Neural-network predictions for materials that may not exist (not first-principles results).

ML-r2SCAN gives La16CuSn7Au48 (P-3m1) an E$_{coh}$ (SOC) of 4.25 eV per atom.